Rough figures, taken from calculations and perturbed at random.

The value we adopt for the approximate DFT-r2SCAN E$_{seg}$ (relative to bulk In$_{0.25}$Ga$_{0.75}$As) of Sb incorporated on the As sublattice at the In$_{0.25}$Ga$_{0.75}$As-on-GaAs(001) interface (1.56×10¹⁴ per cm²) is -0.03 eV.
We consider aluminum-site boron neighboring aluminum-site germanium in 2H-AlN, for which the approximate DFT-HSE06 association energy (Fermi energy at the valence band edge, positive if bound) is about -0.8 eV.
[approximate r²SCAN (Ansatz, unrelaxed)] The Φ$_{Bn}$ shift for P for Si in plane 2 (site 2, with 1 Zr and 4 Si as neighbours) at a contact of amorphous Zr0.50Si0.50 on Si, sample 2 is -0.33 eV.
For a system consisting of zirconium-site calcium neighboring zirconium-site gallium in monoclinic ZrO$_2$ (P2$_1$/c) (remark: the host may rearrange around Ca_Zr–Ga_Zr(-1)), the approximate DFT-HSE06 transition level (-1/-3) above E$_v$ is about 2.15 eV.
For the E$_{bind}$ of the vacancy-impurity complex (attractive if > 0) for diffusion of niobium-site gold via niobium vacancies in bcc Nb, the approximate DFT-r2SCAN value is 0.22 eV.
Estimated ΔE (substituting for Ge in bulk Si$_{0.5}$Ge$_{0.5}$, relative to the main interface site) for Si$_{0.5}$Ge$_{0.5}$ on (111) Si with S substitution for either Ge or Si at the interface (1.95×10¹⁴ per cm²) (remark: the alloy is an ordered stand-in) (approximate DFT-r2SCAN): about 0.18 eV.
Approximate DFT-HSE06 predicts the E$_{seg}$ (relative to bulk GaN) for Al in place of Ga or In at the interface of In0.25Ga0.75N on GaN(0001) (2.85×10¹⁴ per cm²) to be about -0.1 eV.
This section concerns the interface of In0.5Al0.5As on InP(001), whose barrier height for electrons going from InP to In$_{0.5}$Al$_{0.5}$As in approximate DFT-r2SCAN is 0.21 eV.
